{"compound": "Cu4(NH2)(OH)2F5", "space_group": "Pm", "method": "ML-HSE06", "estimated band gap [eV]": 3.86}
{"compound": "Ca3Mg(OH)6Br2", "space_group": "P21", "method": "ML-HSE06", "estimated band gap [eV]": 5.88}
{"compound": "K2Rb6Ge4S9O3", "space_group": "P-1", "method": "ML-HSE06", "estimated band gap [eV]": 3.85}
{"compound": "BiAuC3", "space_group": "R-3c", "method": "ML-HSE06 with spin-orbit coupling", "estimated band gap [eV]": 0.00}
{"compound": "BaSrCu2S3", "space_group": "C2/c", "method": "ML-G0W0 with spin-orbit coupling", "estimated band gap [eV]": 2.13}
{"compound": "Tl2CdHfO4", "space_group": "Pmn21", "method": "ML-HSE06", "estimated band gap [eV]": 2.11}
{"compound": "Ta4Se3", "space_group": "R-3m", "method": "ML-HSE06", "estimated band gap [eV]": 0.00}
{"compound": "YScC", "space_group": "P21/m", "method": "ML-HSE06", "estimated band gap [eV]": 0.00}
{"compound": "GeInS3", "space_group": "P21/c", "method": "ML-HSE06", "estimated band gap [eV]": 2.35}
{"compound": "Gd4MnCu2PbO12", "space_group": "R3m", "method": "ML-HSE06", "estimated band gap [eV]": 1.97}
{"compound": "RaNiZnO3", "space_group": "Cmcm", "method": "ML-HSE06", "estimated band gap [eV]": 3.22}
{"compound": "WSb2F", "space_group": "P4/nmm", "method": "ML-HSE06", "estimated band gap [eV]": 0.00}
{"compound": "C12H14Cl4N2O2U", "space_group": "P-1", "method": "ML-HSE06", "estimated band gap [eV]": 3.82}
{"compound": "K2Ba6Sb5HO", "space_group": "P21", "method": "ML-G0W0 with spin-orbit coupling", "estimated band gap [eV]": 1.55}
{"compound": "ZrSi3S8", "space_group": "P63mc", "method": "ML-HSE06+D3", "estimated band gap [eV]": 1.83}
{"compound": "Ge7ZnNa16Br32", "space_group": "C2/m", "method": "ML-HSEsol", "estimated band gap [eV]": 3.51}
{"compound": "CsPu3O9", "space_group": "Cmmm", "method": "ML-HSE06", "estimated band gap [eV]": 1.28}
{"compound": "NbV3Te8", "space_group": "Cm", "method": "ML-HSE06", "estimated band gap [eV]": 0.00}
{"compound": "Hg2SeS", "space_group": "P3m1", "method": "ML-HSE06", "estimated band gap [eV]": 0.00}
{"compound": "barium metaborate", "space_group": "Pmmn", "method": "ML-HSE06", "estimated band gap [eV]": 6.59}
{"compound": "C3S", "space_group": "I4/mcm", "method": "ML-HSE06", "estimated band gap [eV]": 5.75}
{"compound": "SrLa2Re4O12", "space_group": "Pmm2", "method": "ML-HSE06", "estimated band gap [eV]": 2.29}
{"compound": "KGdSiSe4", "space_group": "P21", "method": "an ML model of an optimally tuned hybrid with spin-orbit coupling", "estimated band gap [eV]": 3.79}
{"compound": "K3TlPd4F24", "space_group": "Cm", "method": "ML-HSE06", "estimated band gap [eV]": 2.49}